Estimates, from a fitted model

Table. ML-estimated ε_∞.
La₂MgS₄ (lanthanum magnesium sulfide) 6.2
RuSe1.99Ag0.01 15.2
K5TmSnO6 2.95
Zr₀.₂₅Sn₀.₇₅O₂ (zirconium tin oxide) (space group I4₁/amd, #141) 4.08
GeSb₂O₆ (space group Cc, #9) 4.44
Ce₂.₃₂Fe₂.₆₈S₇ (cerium iron sulfide) 10.9
ZnCo₂S₄ (zinc cobalt sulfide) 10.4
GeFe₄Te₈ 20.2
K₃.₉₂Rb₀.₀₈P₃ (potassium rubidium phosphide) 5.5
In₀.₉₆Al₀.₀₄Sb (indium aluminum antimonide) 14.9
Li₂FeSnSe₄ (lithium iron tin selenide) 5.9
Al0.9Tl0.1N 4.55
Si₀.₉₇B₀.₀₃ 12.0
Sb₆Zn₆Te₁₁Se₄ 16.5
Al0.41C0.05Ga0.5346In0.0054N 4.58
Ge2Sb2Se4O 15.8
Nb₂NiO₅ (niobium nickel oxide) 5.6
Ca2O4V 4.87
In₂MoAs₄ (indium molybdenum arsenide) 12.3
Al3O6Y 3.23
GeO (space group P6₃mc, #186) 5.5
HoSbO₄ 3.79
Ni2PtCl6 4.03
Ta₂SnS₆ (tantalum tin sulfide) 12.4